Learned estimates of DFT results for materials that may not exist (not first-principles results).

We ran ML-r2SCAN meta-GGA on rhombohedral CrGeTe2 (R-3m, #166) and found that its intensity reflection coefficient at 633 nm is 49.4 %. We ran ML-r2SCAN+rVV10 on tetragonal Ga6Se (P4/mmm, #123) and found that its intensity reflection coefficient at 633 nm is 75.2 %. We ran ML-r2SCAN meta-GGA on monoclinic Sn5Ag6Mg (C2/m, #12) and found that its intensity reflection coefficient at 633 nm is 75.7 %. We ran ML-r2SCAN meta-GGA on orthorhombic Al5Pd2Ba (Immm, #71) and found that its intensity reflection coefficient at 633 nm is 56.7 %. We ran ML-r2SCAN meta-GGA on monoclinic Cu6AlY2 (C2/m, #12) and found that its intensity reflection coefficient at 633 nm is 66.0 %. We ran ML-r2SCAN meta-GGA on hexagonal Sn2Mg3Rh2 (P63/mmc, #194) and found that its intensity reflection coefficient at 633 nm is 52.7 %. We ran ML-r2SCAN meta-GGA on tetragonal Ga5TaNd (P4/mmm, #123) and found that its intensity reflection coefficient at 633 nm is 54.3 %. We ran ML-r2SCAN meta-GGA on orthorhombic Zn5Pd6I (Immm, #71) and found that its intensity reflection coefficient at 633 nm is 60.0 %. When rhombohedral MgYPd2 (R-3m, #166) is calculated with ML-r2SCAN meta-GGA, the intensity reflection coefficient at 633 nm is 65.7 %. We ran ML-r2SCAN meta-GGA on Pt9Au2In (C2) and found that its intensity reflection coefficient at 633 nm is 70.5 %. When YPtIn4 (I4/mcm) is calculated with ML-r2SCAN meta-GGA, the intensity reflection coefficient at 633 nm is 61.9 %. When orthorhombic Ag7Ni18CoSc14 (Imm2, #44) is calculated with ML-r2SCAN meta-GGA, the intensity reflection coefficient at 633 nm is 56.0 %. We ran ML-r2SCAN meta-GGA on hexagonal ZnAgY (P-62m, #189) and found that its intensity reflection coefficient at 633 nm is 56.2 %. We ran ML-r2SCAN meta-GGA on trigonal Cu2RhAu3 (P-3m1, #164) and found that its intensity reflection coefficient at 633 nm is 67.1 %. When hexagonal Lu15Ca4Sb3C3S13 (P63/mmc, #194) is calculated with ML-r2SCAN+rVV10, the intensity reflection coefficient at 633 nm is 30.4 %. We ran ML-r2SCAN meta-GGA on tetragonal Nb5CuY (P4/mmm, #123) and found that its intensity reflection coefficient at 633 nm is 62.6 %. When monoclinic SnRu2Lu2 (C2/c, #15) is calculated with ML-r2SCAN meta-GGA, the intensity reflection coefficient at 633 nm is 55.0 %. We ran ML-r2SCAN meta-GGA on Pd2GaB (Cmme) and found that its intensity reflection coefficient at 633 nm is 52.5 %. We ran ML-r2SCAN meta-GGA on hexagonal In2RhGe (P63/mmc, #194) and found that its intensity reflection coefficient at 633 nm is 59.8 %. When Ni2GaLa3 (P-4m2) is calculated with ML-r2SCAN meta-GGA, the intensity reflection coefficient at 633 nm is 55.8 %. We ran ML-r2SCAN meta-GGA on tetragonal AgCo2Ti (P4/mmm, #123) and found that its intensity reflection coefficient at 633 nm is 64.8 %. When LaAu2Y9 (I41/amd) is calculated with ML-r2SCAN meta-GGA, the intensity reflection coefficient at 633 nm is 57.4 %. We ran ML-r2SCAN meta-GGA on monoclinic AlLa2Si (P21/m, #11) and found that its intensity reflection coefficient at 633 nm is 47.6 %. When rhombohedral Sb8PS4 (R-3m, #166) is calculated with ML-r2SCAN meta-GGA, the intensity reflection coefficient at 633 nm is 51.9 %.